Surrogate-model predictions

[ML-HSE06] wurtzite AlN, interstitial N beside C replacing an Al atom: charge-conserving binding energy for C_Al(+1) + N_i(-1) → C_Al–N_i(0) = 3.46 eV
[estimated HSE06] zinc-blende AlAs, C replacing an As atom paired with a Cu interstitial: binding energy (Fermi level at the valence band's top) = 0.64 eV
[surrogate HSE06] rock-salt MgO, C_Mg-La_Mg complex: energy released by the reaction C_Mg(-3) + La_Mg(+1) → C_Mg–La_Mg(-2) = 2.16 eV
[ML-HSE06] HfZrO4 (space group Pc), 1NN complex of the P-on-Hf substitution with a single Y atom replacing Zr, an ordered alloy: binding energy (positive if they attract) (between neutral defects) = 4.4 eV
[ML-estimated HSE06] zinc-blende GaAs, interstitial As next to interstitial Ni: charge-conserving binding energy for As_i(+1) + Ni_i(0) → As_i–Ni_i(+1) = 0.51 eV
[estimated HSE06] β-Si3N4, Zr at a site normally held by Si adjacent to B occupying one Si site: binding energy (positive if they attract) (between neutral defects) = 0.45 eV
[ML-HSE06] rutile SnO2 (space group P42/mnm), C_O-Ni_Sn pair: energy lowering upon pairing, C_O(+4) + Ni_Sn(-1) → C_O–Ni_Sn(+3) = 4.27 eV
[ML-HSE06] In0.5Ga0.5As, with In and Ga in alternate (001) planes (the real alloy is mostly random), Mg substituting for In paired with a S_As substitution: binding energy (Fermi level at the valence band's top) = 0.56 eV
[ML-predicted HSE06] β-Ga2O3, Ni_i-O_i pair: binding energy when E_F lies at the host's own trapped hole's level = -0.91 eV
[estimated HSE06] monoclinic HfO2 (space group P21/c), extra, interstitial fluorine atom beside a carbon interstitial: association energy for C_i(+1) + F_i(-1) → C_i–F_i(0) = 0.97 eV
[ML-estimated HSE06] α-GaN, Cd in place of one Ga atom next to a Si_N substitution: binding energy (positive if they attract) (Cd_Ga(-1) + Si_N(-1) → Cd_Ga–Si_N(-2)) = -0.56 eV
[surrogate HSE06] α-Al2O3, first-neighbour pair formed by As at a site normally held by Al and Fe at a site normally held by Al: energy lowering upon pairing, As_Al(0) + Fe_Al(0) → As_Al–Fe_Al(0) = 0.4 eV
[surrogate HSE06] tetragonal SrTiO3, La on Sr's site next to Sn on Ti's site: pair binding energy at total charge +1 = -0.18 eV
[ML-HSE06] bulk 2H-MoS2, O interstitial beside substitutional Re on the Mo sublattice: binding energy (positive if they attract) (Fermi level at the conduction band's bottom) = 0.02 eV
[ML-predicted HSE06] zinc-blende GaP, As on Ga's site next to O on P's site: pair binding energy at total charge -1 = 1.32 eV
[ML-estimated HSE06] diamond-cubic Ge (space group Fd-3m), substitutional Zn on the Ge site and one N atom in place of a host Ge atom side by side: equilibrium binding energy at mid-gap = 1.34 eV